Machine-learning estimates, not calculations

Sr (001)/V2C (110) (ζ-Fe2N structure) was studied in surrogate r²SCAN+rVV10 (remark: this method has passed no lab check, and failed one on pairs that react), where its interface separation energy equals 2.01 J/m².